Approximate values from a learned model for known or invented materials

V16AsPSe14 [P-6m2] by ML-DFT (PBEsol) → formation energy -0.7 eV/atom
Al1 Bi1 O3 [R3m], interstitial Bi, in the growth that favours it most by ML-r²SCAN with HSE06 band edges (remark: further charges may be stable) → formation energy with Fermi level in mid gap 7.2 eV
cubic MgO (100)/rhombohedral NaHoS2 (0001) by ML-r²SCAN+rVV10 with HSE06 band edges (remark: 4f levels left out) → valence offset (film less substrate) -2.0 eV
Ca9ZrCd4O15 [P-1] by ML-DFT (r2SCAN) → mean lattice thermal conductivity with one isotope of each element at 300 K by the Boltzmann equation in r2SCAN 5 W/(m K)
Ti (11-20)/ML SnSe2 junction by ML-r²SCAN+rVV10 with HSE06 band edges (remark: this method failed a lab check) → electron barrier 0.2 eV
NaMn3(HNbO4)2(NbO4) [C2/c] by ML-r²SCAN+U → formation energy -2.4 eV/atom
La1 S4 Tl2(001) surface [Pnma] by ML-DFT (r2SCAN) → surface energy 0.3 J/m2
Co2 Ge2 U1(105) surface [I4/mmm] by ML-DFT (r2SCAN) → work function 3.8 eV
B12 K3 O31 [Pm] by ML-DFT (r2SCAN) → bulk modulus 28 GPa
YK7Ga8O16 [P212121] by ML-hybrid DFT (HSE06) → estimated band gap 3.6 eV
Bi4NbO7Cl3 [Pc] by ML-r²SCAN+rVV10 → formation energy -1.8 eV/atom
amorphous As46Sb7S47 by ML-r²SCAN+D3 (remark: a learned potential made the glass) → formation energy 0.0 eV/atom
Ca4 O10 Pb3(010) surface [Fmm2], from the bulk band edges by ML-hybrid DFT (HSE06) → ionization energy 6.9 eV
amorphous SiO2/HfO2 with an oxide layer of 50% P and 50% U by ML-DFT (r2SCAN) (remark: a learned potential made the glass; this method failed a lab check; the HfO2 is largely crystalline) → threshold shift -0.45 V
CaCuCrTe3 [P21/m] by ML-r²SCAN+rVV10 → hole mass 0.5 m_e
film of HfPd3 on AlSb (110) by ML-DFT (r2SCAN) → interface energy 0.7 J/m²
Au3 Ni1 O6 [C2/c] by ML-r²SCAN+U → shear modulus 33 GPa
Cd3 K2 La2 Pd5 Ti1 [P-4m2] by ML-DFT (r2SCAN) → formation energy -0.5 eV/atom
Ag1 F12 Fr4 Pb2 Rb1 [R3m] by ML-DFT (r2SCAN) → bulk modulus 31 GPa
Zr in Pt at 800 K by ML-DFT (r2SCAN) → free energy of segregation to grain boundaries -0.1 eV
a-SiO2/HoO_x/a-HfO2 by ML-DFT (r2SCAN) (remark: a learned potential made the glass; this method failed a lab check; the HfO2 is largely crystalline) → threshold shift -0.34 V
Bi7 Ge8 Rh1 Te20 [P3m1] by ML-DFT (r2SCAN) → bulk modulus 25 GPa
Ga1 S3 Sm1(010) surface [Pnma], from the bulk band edges by ML-hybrid DFT (HSE06) (remark: 4f levels left out) → ionization energy 6.8 eV
Ca1 O4 Sb2 [P42/mbc] by ML-hybrid DFT (HSE06) → estimated band gap 3.7 eV